Predictions of a model fitted to DFT for possibly hypothetical materials

| compound | symmetry | theory | result |
|---|---|---|---|
| Y3AlIn2Rh2 | R-3m | ML-r²SCAN | ωp,min 3.11 eV |
| Hf3TiC2Bi2 | P3m1 | ML-r²SCAN | reflectivity at 550 nm 51.6 % |